{"compound": "Mo(110) on V2C(111) (ζ-Fe2N structure)", "method": "ML-r²SCAN+rVV10", "remark": "this method failed a lab check", "work of separation [J/m²]": 4.48}
{"compound": "tetragonal Be₇HgTe₈", "space_group": "P4̄2m, No. 111", "system": "Te_Be center", "method": "ML-r²SCAN with HSE06 band edges", "remark": "further charges may be stable", "donor level (1+/0) above E_v [eV]": 0.37}
{"compound": "a-Si₁₄.₇Ti₉.₃Nb₈O₆₈", "method": "ML-r²SCAN+rVV10", "remark": "a learned potential made the glass", "Young's modulus E [GPa]": 68}
{"compound": "orthorhombic Pt₄Pd₆NiFe(201) surface", "space_group": "Cmmm, No. 65", "method": "ML-r2SCAN", "γ_surf [J/m²]": 1.77}
{"compound": "Pnnm RuAs2(101) on I-42m Zr3GeO8(001)", "method": "ML-r²SCAN+rVV10", "remark": "this method failed a lab check", "work of separation [J/m²]": 1.05}
{"compound": "monoclinic CaH₂P₂O₇", "space_group": "C2/c, No. 15", "system": "La_Ca center, at the defect's most favorable μ limit", "method": "ML-r²SCAN with HSE06 band edges", "remark": "further charges may be stable", "formation energy (E_F = E_g/2) [eV]": 0.94}
{"compound": "orthorhombic Sr₄Te₇SeO₂₈", "space_group": "Imm2, No. 44", "method": "ML-r2SCAN", "incompressibility [GPa]": 88}
{"compound": "orthorhombic NbTiYO₆", "space_group": "Pna2₁, No. 33", "system": "migration of the Y vacancy, ion charge: 2, path: the easiest", "method": "ML-HSE06 on a learned potential's paths", "barrier height for migration [eV]": 3.11}
{"compound": "LaAu2ZnSi", "space_group": "I-4m2", "system": "(112) surface", "method": "ML-r2SCAN", "electron work function [eV]": 3.89}
{"compound": "orthorhombic PbIr₄CaO₈", "space_group": "Pna2₁, No. 33", "system": "temperature: 300", "method": "ML-r2SCAN", "κ_L (avg., isotopically pure, 300 K, r2SCAN-BTE) [W/mK]": 4.3}
{"compound": "cubic In₃PS₄", "space_group": "I4̄3m, No. 217", "system": "V_S center", "method": "ML-r²SCAN with HSE06 band edges", "remark": "further charges may be stable", "donor level (1+/0) above E_v [eV]": 0.90}
{"compound": "rhombohedral RuSr₃CsO₆", "space_group": "R3̄c, No. 167", "method": "ML-HSE06", "predicted energy gap [eV]": 2.85}
{"compound": "orthorhombic LiK₂CsBr₄", "space_group": "Cmcm, No. 63", "method": "ML-r²SCAN+rVV10", "incompressibility [GPa]": 16.3}
{"compound": "SbW/a-HfO₂", "method": "ML-r2SCAN", "remark": "a learned potential made the glass", "ideal work of separation with unrelaxed surfaces [J/m²]": 0.25}
{"compound": "amorphous As60Ta31Y9 oxide", "method": "ML-r2SCAN", "remark": "a learned potential made the glass", "predicted energy gap including band tails [eV]": 3.55}
{"compound": "rhombohedral Hf₄C₃N(011̄8) surface", "space_group": "R3̄m, No. 166", "method": "ML-RPBE", "ΔE_H (RPBE) [eV]": -0.19}